Neural-network predictions for possibly hypothetical materials (not simulated directly).

crystal & space group & method & result \\
\hline
VWN$_{2}$ & P6$_{3}$/mmc & ML-r²SCAN, quasi-harmonic to first order & α$_{V}$/3 at 300 K (r2SCAN) 5.1 10⁻⁶/K \\
Cu5Pd2Pt3O10 & R3m & ML-r²SCAN+U & average linear thermal expansion coefficient at 300 K 4.5 10⁻⁶/K \\